MnCa$_{4}$F$_{10}$ in No. 166
functional: ML-r2SCAN+U and HSE06
intensity of the strongest infrared line: 1555 km/mol

Os$_{2}$VS$_{6}$ in No. 136
functional: ML-HSE06 hybrid DFT
maximum on-site magnetic moment: 1.00 μ_B

ZnNi$_{3}$Si$_{5}$O$_{14}$ in No. 150
functional: ML-r2SCAN meta-GGA
band gap pressure coefficient: 5 meV/GPa

Zr$_{2}$Al$_{7}$ in No. 162
functional: ML-r2SCAN meta-GGA
imaginary part of the dielectric constant at a wavelength of 633 nm: 30.7

Cs$_{4}$CaO$_{8}$ in No. 166
functional: ML-r2SCAN+U and HSE06
frequency of the highest polar LO mode: 875 1/cm

SnAgYS$_{4}$ in No. 74
functional: ML-r2SCAN meta-GGA
energy offset of the second conduction band from the first: 0.94 eV

Th2Al2Mn3 in Pnnm
functional: ML-r2SCAN meta-GGA
SOC-corrected formation energy: -0.25 eV per atom

Zn$_{3}$SrGe$_{2}$ in No. 12
functional: ML-r2SCAN meta-GGA
RMS Fermi velocity: 5.79 ×10⁵ m/s